We used a machine-learned model to estimate what the named method would give for every value below; these are not calculations or measurements. Some random noise has been added.

Estimated relaxed separation energy per unit area for Al3Sc(111) deposited over N at 6.7 atoms per nm² on WSi-ended W5Si3-type W5Si3(110) (remark: this method has passed no lab check, and failed one on pairs that react) (surrogate r2SCAN+rVV10): 2.4 J/m².
If you need the relaxed separation work for Ag(001)/rhombohedral MoB2-type MoB2(10-14) with 0.89 ML of O between film and substrate (remark: this method has passed no lab check, and failed one on pairs that react), surrogate r2SCAN+rVV10 gives 1.1 J/m².
Evaluating the interfacial work of separation for an interface holding Cl at a coverage of 1/3 ML between Cr(110) and MgO(110) (rock salt structure) (remark: this method failed a lab check: a work of adhesion's change between two substrates) with surrogate r2SCAN+rVV10 gives about 0.7 J/m².
For one Mn atom in an interstitial position sitting between the ZrSi2 film and the SiGe(110) surface (remark: an idealized interface), the dopant segregation energy at the surrogate r2SCAN level of theory is -2.2 eV.
System: an overlayer of Ir(001) on TiO2-ended cubic perovskite-type BaTiO3(001) with S at a dose of 1.1e15 cm^-2 at the buried interface (remark: this method failed a lab check: a work of adhesion's change between two substrates); functional: surrogate r2SCAN+rVV10; separation energy per unit area (after relaxation, impurity kept on the side that minimizes the energy): about 0.4 J/m².
The surrogate r2SCAN+rVV10 prediction for the work of separation (relaxed separated slabs minus the joined interface, per unit area, with the impurity on its preferred side) of Ru(0001) deposited over 4.1 atoms/nm² of S on baddeleyite-type HfO2(111) (remark: this method failed a lab check: a work of adhesion's change between two substrates) is 0.52 J/m².
In the case of the defect in Ge made by adding a single C interstitial to the Te2V complex, the attachment energy (one extra neutral interstitial joining a neutral cluster, positive if bound) from surrogate HSE06 is 1.8 eV.
The surrogate r2SCAN functional places the best-site segregation energy for the Lu (hcp)/SiGe(001) heterointerface hosting a single B interstitial (remark: an idealized interface) at about -2.81 eV.
The surrogate HSE06 prediction for the binding energy (separated minus paired, all defects neutral) of the N_i defect directly beside one Zr atom in an interstitial position in germanium is 2.7 eV.
Note on Au(111) bonded to rock salt-type KCl(001) with 4.3 S atoms per square nanometre in between (remark: this method failed a lab check: a work of adhesion's change between two substrates): interfacial work of separation (both surfaces relaxed, impurity retained by the one that binds it more strongly) with surrogate r2SCAN+rVV10 is 0.3 J/m2.
